Estimated by a model fitted to DFT

compound; functional; remark; separation work [J m⁻²]
I41/amd Mo2N(100) on P21/c As2S3(010); ML-predicted r2SCAN+rVV10; this method failed a lab check: work of separation; 1.5
BaAgSb(0001) [P63/mmc]/MoS2(0001) [R3m] junction; ML-predicted r2SCAN+rVV10; -; 0.6
Co2MnSn(111) [Fm-3m]/PdTe2(0001) [P-3m1] junction; ML-predicted r2SCAN+rVV10; -; 2.6
Cr3C(001) [Pnma]/Ru(10-10) [P63/mmc] junction; ML-predicted r2SCAN+rVV10; -; 6.1
TiB2(0001) [P6/mmm]/Cr(100) [Im-3m] junction; ML-predicted r2SCAN+rVV10; -; 5.7
P4/mmm MnGa(001) on Fm-3m Al(100); ML-predicted r2SCAN+rVV10; -; 4.2
ThRh3(111) [Pm-3m]/RuSb2(010) [Pnnm] junction; ML-predicted r2SCAN+rVV10; this method failed a lab check: work of separation; 2.4
TaNi2(001) [I4/mmm]/Ti8C5(01-12) [R-3m] junction; ML-predicted r2SCAN+rVV10; -; 4.6